Estimates for ideal, clean interfaces

Crystal; Functional; Remark; Result
Os(0001) on CaMoO4(112) (scheelite structure); surrogate r2SCAN+rVV10; this method failed a lab check: a work of adhesion's change between two substrates; reversible work per unit area to separate the interface into two free surfaces 1 J/m2
PtSn(10-11) on a molybdenum(110) substrate; surrogate r2SCAN+rVV10; -; work per unit area to separate the interface into two free surfaces 3.5 J/m2
Fm-3m Co2FeAl(111) on Im-3m Ta(111); surrogate r2SCAN+rVV10; -; work per unit area to separate the interface into two free surfaces 5.2 J/m2
PtSn2(110) on a Ti3O(0001) substrate; surrogate r2SCAN+rVV10; -; work per unit area to separate the interface into two free surfaces 3.1 J/m2
zirconium dodecaboride (100) on a HoMg(110) substrate; surrogate r2SCAN+rVV10; -; work per unit area to separate the interface into two free surfaces 3.6 J/m2
I41/a HfGeO4(001) on P-3m1 La2O2Se(0001); surrogate r2SCAN+rVV10; -; work per unit area to separate the interface into two free surfaces 2.1 J/m2
Fd-3m MgCu2(111) on Pnma NiGe(011); surrogate r2SCAN+rVV10; -; work per unit area to separate the interface into two free surfaces 2.6 J/m2
Ti2GaN(0001) on a SmRh(110) substrate; surrogate r2SCAN+rVV10; -; work per unit area to separate the interface into two free surfaces 3.5 J/m2
calcium hydride (001) on a zinc-blende boron nitride (110) substrate; surrogate r2SCAN+rVV10; -; work per unit area to separate the interface into two free surfaces 1.3 J/m2
ZrPtGe(100) on a germanium(100) substrate; surrogate r2SCAN+rVV10; this method failed a lab check: work of separation; work per unit area to separate the interface into two free surfaces 3.4 J/m2
NdCd(100) on a HoHg(110) substrate; surrogate r2SCAN+rVV10; -; work per unit area to separate the interface into two free surfaces 2.2 J/m2
Ta5N6(0001) on a hexagonal molybdenum ditelluride (0001) substrate; surrogate r2SCAN+rVV10; this method failed a lab check: work of separation; work per unit area to separate the interface into two free surfaces 1.3 J/m2
Pnnm NiSb2(010) on I4/mcm Ta2Si(101); surrogate r2SCAN+rVV10; -; work per unit area to separate the interface into two free surfaces 2.2 J/m2
Pm-3n V3Si(100) on P6/mmm BaAg5(11-21); surrogate r2SCAN+rVV10; -; work per unit area to separate the interface into two free surfaces 2.2 J/m2
cesium chloride (100) on an InGaAs2(001) [zincblende (100)] substrate; surrogate r2SCAN+rVV10; -; work per unit area to separate the interface into two free surfaces 0.5 J/m2
titanium trialuminide (001) on a zirconium pentatelluride (010) substrate; surrogate r2SCAN+rVV10; -; work per unit area to separate the interface into two free surfaces 1.2 J/m2
BiAlO3(11-20) on a Rb2Se3(010) substrate; surrogate r2SCAN+rVV10; -; work per unit area to separate the interface into two free surfaces 0.6 J/m2
Fm-3m Pd(111) on Pnma SrH2(001); surrogate r2SCAN+rVV10; this method failed a lab check: work of separation; work per unit area to separate the interface into two free surfaces 2.1 J/m2
iridium(111) on a Co2MnSi(211) substrate; surrogate r2SCAN+rVV10; -; work per unit area to separate the interface into two free surfaces 4.9 J/m2
Ta2AlC(0001) on a potassium azide (100) substrate; surrogate r2SCAN+rVV10; this method failed a lab check: work of separation; work per unit area to separate the interface into two free surfaces 1.1 J/m2
Pt3Sn(111)/silica(110) (rutile structure) interface; surrogate r2SCAN+rVV10; this method failed a lab check: a work of adhesion's change between two substrates; reversible work per unit area to separate the interface into two free surfaces 0.6 J/m2
AgLaOS(001) on a Ba2ZnO3(001) substrate; surrogate r2SCAN+rVV10; -; work per unit area to separate the interface into two free surfaces 1.1 J/m2
vanadium nitride (100) on a MgCu2(111) substrate; surrogate r2SCAN+rVV10; -; work per unit area to separate the interface into two free surfaces 1.9 J/m2
Pbam Ti9Se2(010) on Cmcm TiSi2(010); surrogate r2SCAN+rVV10; -; work per unit area to separate the interface into two free surfaces 3 J/m2